ML-DFT-r2SCAN predicts that La9Ni3Sn8Hg6Sb4 [I-43d] has a vibrational Helmholtz energy A_vib at 1000 K of -533 meV per atom.

ML-DFT-r2SCAN gives GaSnBi2SbS7 [P63] a vibrational Helmholtz energy A_vib at 1000 K of -427 meV per atom.

ML-r²SCAN+rVV10 gives Ba2MnSSe2 [Pnma] a vibrational Helmholtz energy A_vib at 1000 K of -460 meV per atom.

ML-DFT-r2SCAN gives Ba2GaOsO6 [Fm-3m] a vibrational Helmholtz energy A_vib at 1000 K of -260 meV per atom.

ML-DFT-r2SCAN predicts that Ti2MgPdBi2 [I-42d] has a vibrational Helmholtz energy A_vib at 1000 K of -425 meV per atom.

ML-DFT-r2SCAN predicts that ScMn6Sn7 [R3m] has a vibrational Helmholtz energy A_vib at 1000 K of -451 meV per atom.

ML-DFT-r2SCAN gives Ba6Sr2SiGe3S12F8 [P-1] a vibrational Helmholtz energy A_vib at 1000 K of -366 meV per atom.

ML-DFT-r2SCAN predicts that V4ZnCu3O14 [C2/c] has a vibrational Helmholtz energy A_vib at 1000 K of -219 meV per atom.

ML-DFT-r2SCAN predicts that CaZn(CO3)2 [R-3] has a vibrational Helmholtz energy A_vib at 1000 K of -146 meV per atom.

ML-DFT-r2SCAN gives BaCaSc4O8 [R3m] a vibrational Helmholtz energy A_vib at 1000 K of -223 meV per atom.

ML-r²SCAN+rVV10 gives In3SeF7 [P3m1] a vibrational Helmholtz energy A_vib at 1000 K of -343 meV per atom.

ML-r²SCAN+rVV10 gives SnSe [P42/mbc] a vibrational Helmholtz energy A_vib at 1000 K of -528 meV per atom.